Predictions of a model fitted to DFT for real and hypothetical materials (not calculations).

ML-r2SCAN gives rhombohedral Pd2NbP(0001) surface (R3m) a surface energy γ of 1.26 J m⁻².

ML-r2SCAN with HSE06 band edges predicts that InBi/Si(110), with segregated Sn (remark: this method failed a lab check) has an n-type Schottky barrier height of 0.67 eV.

ML-r2SCAN gives orthorhombic ordered Zr0.75Hf0.25C (Cmmm) a bulk elastic modulus of 235 GPa.

ML-r2SCAN predicts that orthorhombic Sc3O4F (Cmcm) has a static k value of 12.6.

ML-r2SCAN predicts that the (01-12) surface of MgAl2ZnI4Cl6 (R3) has a valence band maximum below the vacuum level of 6.95 eV.

ML-r2SCAN gives ScSn2/6H-SiC(000-1) an interface energy E_int of 1.23 J m⁻².

ML-r2SCAN+rVV10 gives non-crystalline Ag25Ge14Te61 (remark: a learned potential made the glass) a formation energy per atom of 0.04 eV atom⁻¹.

ML-HSE06 predicts that Mg3InSe4 (P-43m) has an estimated band-gap energy of 0.00 eV.

ML-r2SCAN predicts that the (211) surface of V6CoAs6Ru11 (Pm) has a work function Φ of 4.43 eV.

ML-r2SCAN predicts that amorphous SiO2/HfO2 with a mixed-oxide dipole layer (75% Nb, 25% Tb) (remark: a learned potential made the glass; this method failed a lab check; the HfO2 is largely crystalline) has a Vt shift of -0.171 V.

ML-r2SCAN+rVV10 with HSE06 band edges predicts that the YF3(111)/In(101) interface has an n-type Schottky barrier height of 3.81 eV.

ML-DD-RSH-CAM predicts that N_{Se} in triclinic In2ZnTeSe3 (P1) (remark: further charges may be stable) has a (0/-1) level relative to the valence band maximum of 0.92 eV.

ML-r2SCAN gives rhombohedral Pd12Co2Fe6Mn8Y9 (R3) a bulk elastic modulus of 105 GPa.

ML-r2SCAN+rVV10 predicts that non-crystalline 42.9Al2O3·30SiO2·27.1TiO2 (remark: a learned potential made the glass) has a formation energy per atom of -3.16 eV atom⁻¹.

ML-r2SCAN+rVV10 gives the Al(110)/monolayer TiS3 junction an unrelaxed W_sep of 2.09 J m⁻².

ML-HSE06 + SOC gives the In0.25Ga0.75As0.3125P0.6875/In0.0625Al0.4375Ga0.5As interface, strained to GaAs (001) (remark: this method failed a lab check) a VBM of In0.25Ga0.75As0.3125P0.6875 relative to In0.0625Al0.4375Ga0.5As of -0.05 eV.